| Crystal | Symmetry | Case | Theory | Remark | Result |
|---|---|---|---|---|---|
| Si/Si1−xGex (x = 0.28125), pseudomorphic on Si0.875Ge0.125(001) | - | - | ML-HSE06+SOC | this method failed a lab check | band offset VBM(first layer) − VBM(second layer) -0.2 eV |
| monoclinic NbV3O10 | P2_1 | (100) face | ML-DFT (r2SCAN) | - | specific surface energy 0.4 J m-2 |
| Ge18Sb16S66 glass | - | - | an ML model of a learned potential | - | specific mass 3.1 g/cm³ |
| Hf0.36Al0.33Nb0.19Y0.12O0.712N0.772 glass | - | - | ML-DFT (r2SCAN) | a learned potential made the glass | dielectric constant κ (static) 21 |
| 61ZrO2–21TiO2–18TeO2 glass (mol%) | - | - | ML-r2SCAN with HSE06's shift | a learned potential made the glass; this method failed a lab check | predicted Tauc optical gap 4.1 eV |
| P6222 TaGe2(0001) on Pnma GeS(100) | - | - | ML-r2SCAN+rVV10 with HSE06 band edges | this method failed a lab check | electron barrier height 0.8 eV |
| hexagonal FrCa(CO3)F | P-62m | - | ML-DFT (r2SCAN) | - | electronic contribution to the dielectric constant 2.6 |
| RhSb on Si(111) | - | - | ML-r2SCAN with HSE06 band edges | this method failed a lab check | electron barrier height 0.6 eV |
| 33.3Al2O3–58.7GeO2–8SiO2 glass (mol%) | - | - | ML-r2SCAN with HSE06's shift | a learned potential made the glass; this method failed a lab check | predicted Tauc optical gap 4.6 eV |
| Al0.875Ga0.125As0.9375Sb0.0625/AlxGa1−xAs (x = 0.4375), pseudomorphic on Si0.25Ge0.75(110) | - | - | ML-HSE06+SOC | this method failed a lab check | band offset CBM(second layer) − CBM(first layer) 0.3 eV |
| tetragonal Cs2RbMnCl6 | P4/mmm | - | ML-hybrid DFT (HSE06) | - | predicted Eg 1.2 eV |
| Co74Fe11B8Ta7 glass | - | - | ML-DFT (r2SCAN) | a learned potential made the glass | gravimetric density 9.5 g/cm³ |
| monoclinic Sb | C2/m | Si at infinite dilution | ML-r2SCAN+rVV10 | - | dissolution energy from the elemental solute 0.6 eV |
| Si0.09375Ge0.90625/In0.125Al0.5625Ga0.3125As0.3125Sb0.6875 on GaSb(001) | - | - | ML-HSE06+SOC | this method failed a lab check | band offset VBM(first layer) − VBM(second layer) 0.5 eV |
| triclinic Dy2O(GaO4) | P-1 | Dy vacancy, at the defect's most favorable μ limit | ML-r2SCAN with HSE06 band edges | further charges may be stable | defect formation energy E^f for a mid-gap Fermi level 2.7 eV |
| tetragonal SrZnAsF | P4/nmm | As-site C | ML-r2SCAN with HSE06 band edges | further charges may be stable | (-/0) defect level above the top of the valence band 0.4 eV |
| ZrAl4Fe4Ni5Pt2 | I4/mmm | - | ML-DFT (r2SCAN) | - | electrical resistivity at 300 K 28 micro-ohm cm |
| Si0.69Mg0.31O1.208N0.321 glass | - | - | an ML model of a learned potential | - | specific mass 2.6 g/cm³ |
| orthorhombic Tl3Cr3Pd19 | Immm | - | ML-DFT (r2SCAN) | without LO-TO splitting | highest phonon wavenumber at q = 0 (without LO–TO splitting) 226 1/cm |
| monoclinic SrGa2As2 | P2/m | As-site Ge | ML-r2SCAN with HSE06 band edges | further charges may be stable | (-/0) defect level above the top of the valence band 0.0 eV |
| Zr15Sn3Sb2Se4 | Cmmm | - | ML-DFT (r2SCAN) | - | Drude plasma energy ħΩ_p 2.3 eV |
| Fm-3m NaBr(110) on R-3m NaTlO2(10-14) | - | - | ML-r2SCAN+rVV10 with HSE06 band edges | - | band offset VBM(film) − VBM(substrate) -0.4 eV |
| orthorhombic PbTi2O6 | Pbcn | (101) face | ML-DFT (r2SCAN) | - | ionization energy 7.4 eV |
| orthorhombic GaSiAs | Imm2 | - | ML-r2SCAN+rVV10, quasi-harmonic to first order | - | average linear CTE at 300 K (r2SCAN) 5 ppm/°C |
| Zn2HfO4 | Pc | - | ML-r2SCAN+U | - | predicted Eg 2.8 eV |
| Fd-3m MgRh2O4(100) on P31c Si3N4(10-10), fit 2 | - | - | ML-r2SCAN+rVV10 with HSE06 band edges | - | band offset VBM(film) − VBM(substrate) 0.2 eV |
| WSSe monolayer (Se side down) on a Sn(100) electrode | - | - | ML-r2SCAN+rVV10 | - | work per unit area to rigidly separate the interface 0.4 J m-2 |
| MnPt(001) deposited on CdCN2(01-12) | - | - | ML-r2SCAN+rVV10 | this method failed a lab check | W_sep 1.4 J m-2 |
| Si0.69B0.18Al0.13O1.342N0.335 glass | - | - | ML-r2SCAN+rVV10 | a learned potential made the glass | gravimetric density 2.4 g/cm³ |
| monoclinic CaSn(CO3)2 | Pc | neutral C vacancy, C-rich growth conditions | ML-DFT (r2SCAN) | - | formation energy 5.2 eV |
| Ni(NO3)2 | Pa-3 | (111) surface, from the bulk band edges | ML-hybrid DFT (HSE06) | - | ionization energy 9.4 eV |
| orthorhombic TaLa | Cmcm | (010) face | ML-DFT (r2SCAN) | - | work function φ 2.6 eV |